ML estimates for possibly hypothetical materials:

Within ML-r2SCAN+rVV10, tetragonal CoSn2(101) deposited on hexagonal ZnS(10-10) [4H polytype] (remark: this method failed a lab check) is found to have an interfacial work of separation of 0.7 J m⁻².